Estimates, from a fitted model

# ML-estimated energy gap [eV]; ML-estimated ΔH_f [eV per atom]; ML-estimated Debye temperature [K]; ML-estimated bulk modulus [GPa]; ML-estimated shear modulus [gigapascals]
TiAg2O2 | 1.4 -1.64 300 125 44.5
AgSn0.31Sb0.69Se2 | 0.76 -0.26 180 49.8 18.0
AsCa2I3Pb | 1.6 -1.31 173 25.6 15.7
InCuSe1.48S0.52 | 1.1 -0.54 231 59 22.8
CuGa0.12Ce0.88Te2 | 0.8 -1.03 202 51 24.8
Ag2In1.4Sc0.6Te3O | 0.78 -0.75 162 40.9 15.5
cesium hexabromohafnate | 4.2 -1.98 122 12.6 7.0
ZnV2Ca2O8 | 3.1 -2.74 425 87 34.5